# Learned estimates of DFT results for materials that may not exist

Crystal; Space group; Method; Result
SiGe₂TeF₁₂; P1; ML-r²SCAN; hole effective mass 10.2 m_e
Sr3Ca2Ge3P4O22; C2/m; ML-r²SCAN; hole effective mass 5.2 m_e
Mn(NH₃)₂I₂; C2/m; ML-r2SCAN+U+rVV10; hole effective mass 1.88 m_e
SeOClBr; Pc; ML-r2SCAN+rVV10; hole effective mass 2.84 m_e
K₂ZrBr₅Cl; I4mm; ML-r2SCAN+rVV10; hole effective mass 1.27 m_e
BiSc₃Te₆; Cm; ML-r2SCAN+rVV10; hole effective mass 0.43 m_e
TiSO4; C2/c; ML-r2SCAN+U; hole effective mass 2.02 m_e
LuYGe₂O₇; C2; ML-r²SCAN; hole effective mass 3.3 m_e
Rb₂AsO₃F; Pnma; ML-r²SCAN; hole effective mass 8.8 m_e
AtB₃Cl₈; C2/m; ML-r2SCAN+rVV10; hole effective mass 6.4 m_e
MgSnN₂; P3m1; ML-r2SCAN+rVV10; hole effective mass 1.57 m_e
C₅H₄Br₁₃Ni₅N; Cm; ML-r2SCAN+rVV10; hole effective mass 4.6 m_e
NaSr2AcNd4Te5Se5; P2/m; ML-r2SCAN+rVV10; hole effective mass 0.71 m_e
ordered SiSe₀.₅S₀.₅; Pmc2₁; ML-r²SCAN; hole effective mass 0.45 m_e
Ag2TeO4; P21/c; ML-r2SCAN+rVV10, averaged at 300 K; mean hole effective mass mh* 3.4 m_e
Nb₃VO₆(SO₄)₄; P2; ML-r2SCAN+rVV10; hole effective mass 12.1 m_e
NbP₂O₇; C2; ML-r2SCAN+U; hole effective mass 9.7 m_e
C₈H₁₂F₆N₄O₆Se₂Zn; P1̄; ML-r2SCAN+rVV10; hole effective mass 11.2 m_e
CsRbMgGeTe₄; C2/m; ML-r2SCAN+rVV10; hole effective mass 1.07 m_e
Ba₄N₂ICl; R3̄m; ML-r2SCAN+rVV10; hole effective mass 2.15 m_e
SrCrTeO₆; C2/c; ML-r²SCAN; hole effective mass 8.8 m_e
LiMg₄GaF₁₂; I4₁md; ML-r²SCAN; hole effective mass 10.7 m_e
CsEr3Se5; Pnma; ML-r2SCAN+rVV10; hole effective mass 0.88 m_e
argyrodite Ag₈GeS₆; -; ML-r²SCAN; hole effective mass 2.25 m_e
RbKGeSeS₂; C2/m; ML-r2SCAN+rVV10; hole effective mass 1.83 m_e
ScTe₂H₃C₃O₄; C2/c; ML-r²SCAN; hole effective mass 1.13 m_e
SrPdSn₂O₆; Cmmm; ML-r2SCAN+rVV10; hole effective mass 2.68 m_e
SmAl₃Br₁₂; P3₁21; ML-r2SCAN+rVV10; hole effective mass 14.5 m_e
Fr₂RbScF₆; Fm3̄m; ML-r²SCAN; hole effective mass 12.4 m_e
Mg₂MnCr₂Se₆; C2/m; ML-r²SCAN; hole effective mass 1.01 m_e
SrZn₂As₂; P3̄m1; ML-r²SCAN; hole effective mass 0.34 m_e
ordered Ge₀.₂Si₀.₈C; I4̄; ML-r²SCAN; hole effective mass 0.72 m_e